Approximate values from a learned model for materials that may not exist (not calculations)

ML-r2SCAN with HSE06 band edges gives the F(O) defect in sodalite-type Al6Ca4O13 (remark: further charges may be stable) a (+/0) thermodynamic transition level above the valence band edge of 5.23 eV.